According to ML-RPBE, fcc Hf (111) has an adsorption energy of CH3 by RPBE of -0.05 eV.

According to ML-HSE06, IrMg$_2$O$_{12}$W$_3$Y (P1) has an electronic permittivity of 5.50.

According to ML-r2SCAN, C$_5$Hf$_4$Nb (I4/mmm) has a bulk modulus of 263 GPa.

According to ML-r2SCAN+rVV10, La$_4$N$_2$Sb$_3$Sr$_2$ (I4/mmm) has a shear modulus of 31.5 GPa.

At the ML-HSE06 with spin–orbit coupling level, the In$_{0.5625}$Ga$_{0.4375}$As$_{0.875}$P$_{0.125}$/Al$_{0.625}$Ga$_{0.375}$As$_{0.375}$Sb$_{0.625}$ heterojunction, (001) orientation, at the in-plane lattice constant of InP (remark: this method failed a lab check) shows an electron barrier from the first layer into the second of 0.99 eV.

According to ML-HSE06, Ba$_9$N$_{28}$U$_3$Y$_6$Zr$_7$ (P2/m) has a predicted band gap of 0.81 eV.

According to ML-r2SCAN on a learned potential's paths, diffusion of interstitial B in BBiO$_4$Sr (P2$_1$/c) (ion charge: 2, path: the easiest) has a migration barrier of 0.88 eV.

At the ML model of a dielectric-dependent hybrid with spin–orbit coupling level, the Ba$_{0.5}$Sr$_{0.5}$HfO$_3$/Ba$_{0.5}$Ca$_{0.5}$Sn$_{0.75}$Ti$_{0.25}$O$_3$ heterojunction, (001) orientation, at the in-plane lattice constant of Ba$_{0.5}$Sr$_{0.5}$TiO$_3$ (remark: this method failed a lab check) shows an electron barrier from the first layer into the second of -0.92 eV.

At the ML-r2SCAN and HSE06 level, BiF$_4$Nb$_3$Ni$_3$O$_{10}$ (Amm2) shows a static permittivity of 28.2.

According to ML-HSE06, BaLaNO$_5$Ti$_2$ (P1) has an electronic permittivity of 5.61.

According to an ML model of the study of a defect (r2SCAN, against HSE06's band edges), As on S's site in HgZn3S4 (Pmn21) (remark: further charges may be stable) has a defect's formation energy in mid-gap, under the growth that favours it of 1.54 eV.

At the ML-r2SCAN level, LaSnV (Pnma) shows an energy of formation of -0.50 eV per atom.

At the ML-r2SCAN+rVV10 level, AuRuTe$_4$ (P2/m) shows a shear modulus of 35.1 GPa.

At the ML-r2SCAN with HSE06 band edges level, a native Ag interstitial (Ag$_\text{i}$) in AgPrSe$_2$ (R$\bar{3}$m) (remark: further charges may be stable; 4f levels left out) shows a transition level above valence band (+1/0) of 1.96 eV.

According to ML-r2SCAN+rVV10 with HSE06 band edges, a TiW(110) [bcc (110)]/InGaP$_2$(100) [zincblende (110)] Schottky contact (remark: this method failed a lab check) has an electron barrier of 0.61 eV.

At the ML-r2SCAN+U+rVV10 and HSE06 level, CsFe$_3$O$_{10}$V$_2$ (R3) shows an electronic permittivity of 4.30.

According to ML-HSE06, Ti vacancy in CaZnTi2O6 (C2/c) (remark: further charges may be stable) has a transition level above valence band (+1/0) of 1.45 eV.

According to ML-HSE06 with spin–orbit coupling, the Al$_{0.875}$Ga$_{0.125}$As$_{0.875}$P$_{0.125}$/AlAsP (43.75% P) heterojunction, (001) orientation, at the in-plane lattice constant of GaAs (remark: this method failed a lab check) has an electron barrier from the first layer into the second of -0.22 eV.

At the ML-r2SCAN level, an isolated Cu solute atom in Al shows a heat of solution from its element of -0.09 eV.

According to ML-r2SCAN with hybrid band edges, the interface between Zr$_{0.8}$Be$_{0.2}$O$_{1.8}$ and Si (remark: a learned potential made the glass; this method failed a lab check) has an electron barrier of 1.24 eV.

At the ML-HSE06 on a learned potential's paths level, Mg migration by the vacancy mechanism in Na2Mg3F8 (Cmcm) (charge: 2, path: the easiest) shows a migration barrier of 0.93 eV.

At the ML-r2SCAN level, the a-SiO$_2$/a-HfO$_2$ interface with Cs–Eu oxide interlayer (cation ratio 75:25) (remark: a learned potential made the glass; this method failed a lab check; the HfO2 is largely crystalline) shows a threshold shift of -1.865 V.

According to ML-r2SCAN+rVV10, the WB(110)–Ag(001) interface (remark: this method failed a lab check) has a work of separation of 2.23 J/m².

According to ML-HSE06 on a learned potential's paths, N migration by the interstitial mechanism in Li2NpN2 (P-3m1) (path: the easiest) has a migration barrier of 1.20 eV.